Neural-network predictions for possibly hypothetical materials

When amorphous SiO2/HfO2 with an oxide layer of 75% Rb and 25% Ge is calculated with ML-DFT-r2SCAN (remark: a learned potential made the glass; this method failed a lab check; the HfO2 is largely crystalline), the threshold voltage shift is -1.631 V. We ran ML-DFT-r2SCAN on an amorphous SiO$_{2}$/HfO$_{2}$ gate stack with 75% B–25% Y oxide dipole layer (remark: a learned potential made the glass; this method failed a lab check; the HfO2 is largely crystalline) and found that its threshold voltage shift is -0.229 V. We ran ML-DFT-r2SCAN on amorphous SiO2/HfO2 with an oxide layer of 75% Po and 25% Ti (remark: a learned potential made the glass; this method failed a lab check; the HfO2 is largely crystalline) and found that its threshold voltage shift is -0.826 V. We ran ML-DFT-r2SCAN on an amorphous SiO$_{2}$/HfO$_{2}$ gate stack with 75% Pr–25% Y oxide dipole layer (remark: a learned potential made the glass; this method failed a lab check; the HfO2 is largely crystalline) and found that its threshold voltage shift is -0.572 V. When an amorphous SiO$_{2}$/HfO$_{2}$ gate stack with 75% Te–25% Dy oxide dipole layer is calculated with ML-DFT-r2SCAN (remark: a learned potential made the glass; this method failed a lab check; the HfO2 is largely crystalline), the threshold voltage shift is -0.692 V. We ran ML-DFT-r2SCAN on an amorphous SiO$_{2}$/HfO$_{2}$ gate stack with 75% U–25% Al oxide dipole layer (remark: a learned potential made the glass; this method failed a lab check; the HfO2 is largely crystalline) and found that its threshold voltage shift is -0.115 V. We ran ML-DFT-r2SCAN on an amorphous SiO$_{2}$/HfO$_{2}$ gate stack with 75% Ba–25% Tc oxide dipole layer (remark: a learned potential made the glass; this method failed a lab check; the HfO2 is largely crystalline) and found that its threshold voltage shift is -1.055 V. We ran ML-DFT-r2SCAN on amorphous SiO2/HfO2 with an oxide layer of 75% P and 25% Po (remark: a learned potential made the glass; this method failed a lab check; the HfO2 is largely crystalline) and found that its threshold voltage shift is -1.000 V. When amorphous SiO2/HfO2 with an oxide layer of 50% Li and 50% Tm is calculated with ML-DFT-r2SCAN (remark: a learned potential made the glass; this method failed a lab check; the HfO2 is largely crystalline), the threshold voltage shift is -0.640 V. When an amorphous SiO$_{2}$/HfO$_{2}$ gate stack with 75% Na–25% Al oxide dipole layer is calculated with ML-DFT-r2SCAN (remark: a learned potential made the glass; this method failed a lab check; the HfO2 is largely crystalline), the threshold voltage shift is -1.206 V. When an amorphous SiO$_{2}$/HfO$_{2}$ gate stack with 50% La–50% Ti oxide dipole layer is calculated with ML-DFT-r2SCAN (remark: a learned potential made the glass; this method failed a lab check; the HfO2 is largely crystalline), the threshold voltage shift is -0.355 V. We ran ML-DFT-r2SCAN on an amorphous SiO$_{2}$/HfO$_{2}$ gate stack with 75% Sr–25% Eu oxide dipole layer (remark: a learned potential made the glass; this method failed a lab check; the HfO2 is largely crystalline) and found that its threshold voltage shift is -1.008 V.